formula	symmetry	functional	Debye temperature θD [K]
Cr3GeC	I4/mmm	ML-r2SCAN	530
Nb2PtS6	C2/m, no. 12	ML-r²SCAN+rVV10	277
Ca2Nb2O7 (calcium pyroniobate)	P1, no. 1	ML-r2SCAN	526
Sc4PdGa3	P4/mmm, no. 123	ML-r2SCAN	339